At the ML-r2SCAN+U level, Fe$_{2}$MoO$_{6}$ in Pbcn (at a temperature of 300 K) shows a phonon thermal conductivity of the isotopically pure crystal of 4.0 W/mK.
At the ML-r²SCAN level, TaTi$_{3}$MoPd$_{2}$ in R3m shows a bulk resistivity at room temperature of 52 micro-ohm cm.
At the ML-r2SCAN+rVV10 level, glassy silicon lanthanum titanium bismuth oxide (Si$_{0.36}$La$_{0.29}$Ti$_{0.19}$Bi$_{0.16}$O$_{1.775}$) (remark: a learned potential made the glass) shows a formation energy relative to the pure elements of -3.08 eV atom⁻¹.
At the ML-r²SCAN level, a (11$\bar{2}$4) slab of MnRhAl in P6$_{3}$/mmc shows a specific surface energy of 1.79 J/m².